Predictions of a model fitted to DFT for real and hypothetical materials:

Q: What does ML-r2SCAN give for Ti2Ga2N in P-3m1, no. 164?
A: The C12 is 91 GPa.

Task: estimate the ML-r2SCAN result for Mg2Ni3RhGe4 in P-4m2, no. 115.
Answer: C12 91 GPa

Task: estimate the ML-r²SCAN+U result for NaGdFeMoO6 in P21, no. 4.
Answer: C12 119 GPa

Task: estimate the ML-r2SCAN result for MgWPt6 in P4/mmm, no. 123.
Answer: C12 194 GPa

Task: estimate the ML-r2SCAN result for Ta7NiPd2 in P-42m.
Answer: C12 158 GPa

Q: What does ML-r2SCAN give for Nb2Au3Ge in P63/mmc, no. 194?
A: The C12 is 142 GPa.

Q: What does ML-r2SCAN give for MnNi3Al2 in P-3m1, no. 164?
A: The C12 is 117 GPa.

Task: estimate the ML-r2SCAN result for SrNdInO4 in P21/c, no. 14.
Answer: C12 97 GPa

Task: estimate the ML-r²SCAN+U result for BaZnGaF7 in P21/c.
Answer: C12 48 GPa

Task: estimate the ML-r2SCAN result for Sr2IrZn3Ge4 in P-4m2.
Answer: C12 52 GPa

Q: What does ML-r2SCAN give for La19YScPd3F6 in C2, no. 5?
A: The C12 is 29 GPa.

Task: estimate the ML-r2SCAN result for Li4Hf6Mg3Pd6Pt in P-6m2, no. 187.
Answer: C12 95 GPa

Q: What does ML-r2SCAN give for Hf2Zr3Sc2Al8CoPt3 in P1, no. 1?
A: The C12 is 94 GPa.

Q: What does ML-r2SCAN give for BaYP7O20 in C2/c?
A: The C12 is 22 GPa.

Task: estimate the ML-r2SCAN result for Y3Mg3ZnAl2 in P-62m.
Answer: C12 27 GPa

Q: What does ML-r2SCAN give for TiTa4V in P-3m1, no. 164?
A: The C12 is 136 GPa.